Estimates for ideal, clean interfaces

At the ML-estimated r2SCAN+rVV10 level, GeSe(001) on top of NaTmS$_2$(10$\bar{1}$4) shows a work of separation of 0.33 J/m².
At the ML-estimated r2SCAN+rVV10 level, Pt(100) on top of TaGe$_2$(10$\bar{1}$0) shows a work of separation of 4.36 J/m².
According to ML-estimated r2SCAN+rVV10, Ba$_2$ZrO$_4$(001) on top of CaBr$_2$(100) has a work of separation of 0.24 J/m².
According to ML-estimated r2SCAN+rVV10, HfRu(111) on top of Pm(0001) has a work of separation of 3.49 J/m².
According to ML-estimated r2SCAN+rVV10, Ni$_3$Sn$_4$(100) on top of La$_2$O$_2$S(01$\bar{1}$1) (remark: this method failed a lab check: work of separation) has a work of separation of 1.42 J/m².
At the ML-estimated r2SCAN+rVV10 level, YRh$_2$(100) on top of CaHBr(001) (remark: this method failed a lab check: work of separation) shows a work of separation of 0.51 J/m².
According to ML-estimated r2SCAN+rVV10, PtS(101) on top of RbTbSe$_2$(0001) has a work of separation of 0.41 J/m².
According to ML-estimated r2SCAN+rVV10, Zr$_3$Si(100) on top of ZnGa$_2$S$_4$(100) (remark: this method failed a lab check: work of separation) has a work of separation of 2.36 J/m².
According to ML-estimated r2SCAN+rVV10, PbF$_2$(110) (fluorite type) covered by Zn(0001) (remark: this method failed a lab check: a work of adhesion's change between two substrates) has a work of separation of 0.34 J/m².
At the ML-estimated r2SCAN+rVV10 level, P21/m Nb2Se3(10-1) on I4/mmm TiGa3(112) shows a work of separation of 0.9 J/m².
According to ML-estimated r2SCAN+rVV10, P63/mmc Nb4AlC3(0001) on C2/c Pd5B2(100) has a work of separation of 4.04 J/m².
At the ML-estimated r2SCAN+rVV10 level, SrHfO$_3$(001) (orthorhombic perovskite type) covered by AgMg(110) (remark: this method failed a lab check: a work of adhesion's change between two substrates) shows a work of separation of 1.29 J/m².
At the ML-estimated r2SCAN+rVV10 level, Pnnm Pd2B(101) on P-6m2 WC(11-20) shows a work of separation of 4.28 J/m².
At the ML-estimated r2SCAN+rVV10 level, R-3m YOF(01-12) on Fd-3m Si(111) shows a work of separation of 1.6 J/m².
According to ML-estimated r2SCAN+rVV10, NbPd$_3$(101) on top of HfN(100) has a work of separation of 2.73 J/m².
At the ML-estimated r2SCAN+rVV10 level, Ta$_2$Ni(110) on top of CoGa$_3$(111) shows a work of separation of 4.1 J/m².
At the ML-estimated r2SCAN+rVV10 level, Ir$_3$Si$_4$(100) on top of Pd$_7$Se$_2$(001) shows a work of separation of 3.69 J/m².
According to ML-estimated r2SCAN+rVV10, MgPd(111) on top of NdGa$_2$(0001) has a work of separation of 3.26 J/m².
According to ML-estimated r2SCAN+rVV10, Pt-terminated PtCoO$_2$(0001) (delafossite type) covered by Mg(0001) (remark: this method has passed no lab check, and failed one on pairs that react) has a work of separation of 4.44 J/m².
At the ML-estimated r2SCAN+rVV10 level, C2/m Hf2Te(001) on Fm-3m Al(110) shows a work of separation of 1.09 J/m².
At the ML-estimated r2SCAN+rVV10 level, Pm-3m NbO(110) on Ama2 Sr2GeSe4(010) (remark: this method failed a lab check: work of separation) shows a work of separation of 1.57 J/m².
At the ML-estimated r2SCAN+rVV10 level, LiZn(100) on top of Ir$_2$P(110) shows a work of separation of 2.96 J/m².
At the ML-estimated r2SCAN+rVV10 level, BaTe$_2$(101) on top of LaOS(110) shows a work of separation of 0.94 J/m².
At the ML-estimated r2SCAN+rVV10 level, NdPt$_2$(110) on top of YPt$_2$(110) shows a work of separation of 3.91 J/m².